Properties predicted by machine learning for real and hypothetical materials (not simulated directly):

With ML-r²SCAN+rVV10, we obtain for a Mg4Te3S(11-23) slab (space group R3m, No. 160) an E_surf of 0.57 J m⁻².
Calculations on migration of the sulfur interstitial in In2Pb3S6 (space group C2/m, No. 12) (path: the easiest) with ML-HSE06 on a learned potential's paths yield an activation barrier for hopping of 0.80 eV.
With ML-r2SCAN meta-GGA, we obtain for La12MgAl6 (space group Im-3) a ΔHf of -0.24 eV/atom.
With ML-r2SCAN meta-GGA, we obtain for Tb6Dy3In8Ga16Rh9 (space group Immm) a shear modulus of 56 GPa.
With ML-r²SCAN+rVV10, we obtain for amorphous Zr59Ta29Hf12 oxide (remark: a learned potential made the glass) an energy of formation from the elements of -3.48 eV/atom.
With ML-r²SCAN+rVV10, we obtain for the cubic CaF2(110)/cubic RhSi(110) interface (remark: this method failed a lab check) a W_sep of 0.65 J m⁻².
With ML-r²SCAN with HSE06 band edges, we obtain for O_i in AlRh3O6 (space group R-3, No. 148) (under the most favorable growth conditions for the defect) (remark: further charges may be stable) a defect formation enthalpy with the Fermi energy at midgap of 3.63 eV.
Calculations on GeAsH (space group P3m1, No. 156) with ML-r2SCAN meta-GGA yield an εs of 9.5.
Calculations on the InxAl1−xAs (x = 0.8125)/In0.6875Al0.3125As0.375P0.625 interface (substrate: AlP0.1875Sb0.8125(001)) with ML-HSE06 + SOC (remark: this method failed a lab check) yield a conduction band offset of the second layer with respect to the first layer of 0.42 eV.
Calculations on La4SnSbSe2 (space group P2/m) with ML-r²SCAN+rVV10 yield a shear modulus of 34.6 GPa.
With ML-r²SCAN+D4, we obtain for a Sc7As3Pd4O26(20-1) slab (space group P1, No. 1) an E_surf of 1.22 J m⁻².
Calculations on MnLaSe3 (space group Pnma, No. 62) with ML-r2SCAN meta-GGA yield a free-carrier plasma frequency of 1.28 eV.
With ML-r²SCAN+rVV10, we obtain for (CO)F·3HF (space group R3, No. 146) a ΔHf of -1.44 eV/atom.
Calculations on the LaxY1−xLuO3 (x = 0.5)/Sr0.5Pb0.5Sn0.75Ti0.25O3 interface (substrate: La0.5Bi0.5In0.5Lu0.5O3(001)) with an ML model of a dielectric-dependent hybrid + SOC (remark: this method failed a lab check) yield a conduction band offset of the second layer with respect to the first layer of -2.51 eV.
With ML-r²SCAN+rVV10, we obtain for amorphous Nb0.67Si0.19Hf0.14O2.335 (remark: a learned potential made the glass) an energy of formation from the elements of -2.97 eV/atom.
With ML-RPBE, we obtain for an Ag3Zr(111) slab (space group Pm-3m, No. 221) a DFT-RPBE adsorption energy E_ads of H of -0.35 eV.
Calculations on CuPd(110) on Nb2O5(111) (B-type pentoxide structure) with ML-r²SCAN+rVV10 (remark: this method failed a lab check) yield a W_sep of 1.04 J m⁻².
With an ML model of the study of adsorption in HSE06+D4 (starting from r²SCAN+rVV10's structures), we obtain for an In2Eu2Sr2N(100) slab (space group I41/amd, No. 141) an adsorption energy of sulfur from HSE06 with the D4 dispersion correction of -2.96 eV.
With ML-r²SCAN+rVV10, we obtain for the cubic KMgF3(100)/cubic CuCl(100) interface, coincidence cell 2 (remark: this method failed a lab check) a W_sep of 0.35 J m⁻².
Calculations on AlGa2SbTe6 (space group P1, No. 1) with ML-r²SCAN+rVV10 yield a ΔHf of -0.33 eV/atom.
With ML-HSE06 hybrid DFT, we obtain for Hg2KCs2Br6 (space group C2/m, No. 12) a predicted band-gap energy of 0.03 eV.
With ML-r²SCAN+rVV10, we obtain for amorphous Fe46Y30Al24 oxide (remark: a learned potential made the glass) an energy of formation from the elements of -2.98 eV/atom.
With ML-r2SCAN meta-GGA, we obtain for ZrPdRuGa (space group F-43m) a shear modulus of 33.8 GPa.
Calculations on Co_Mg in calcium magnesium silicide (space group Pnma, No. 62) (under the most favorable growth conditions for the defect) with ML-r²SCAN with HSE06 band edges (remark: further charges may be stable) yield a defect formation enthalpy with the Fermi energy at midgap of 1.28 eV.
Calculations on Cd2Sn2Sb3As (space group C2) with ML-r2SCAN meta-GGA yield a free-carrier plasma frequency of 0.72 eV.
With ML-r²SCAN+rVV10, we obtain for Sr2AlGaAs2O10 (space group C2/c) a ΔHf of -2.44 eV/atom.
With ML-HSE06 hybrid DFT, we obtain for Ir2RhGe3 (space group Pmc21, No. 26) a predicted band-gap energy of 0.00 eV.
Calculations on W8Rh3K (space group P-1, No. 2) with ML-r2SCAN meta-GGA yield a bulk modulus of 127 GPa.
Calculations on a film of hexagonal La(0001) on cubic perovskite RbCaF3(100) with ML-r²SCAN+rVV10 with HSE06 band edges (remark: this method failed a lab check) yield a Schottky barrier height for electrons of 1.26 eV.
With ML-r²SCAN+rVV10, we obtain for bilayer Nb2PtSe6 (remark: this method failed a lab check) a work of separation W_sep of 0.354 J m⁻².
Calculations on P6/mmm NbB2(10-11) on Cmc21 Zn2PN3(100) with ML-r²SCAN+rVV10 (remark: this method failed a lab check) yield a W_sep of 1.56 J m⁻².
With ML-r²SCAN+rVV10, we obtain for amorphous hafnium lutetium oxynitride (Lu/(Hf+Lu) = 0.2, N/(N+O) = 0.37) (remark: a learned potential made the glass) a Young's modulus of 154 GPa.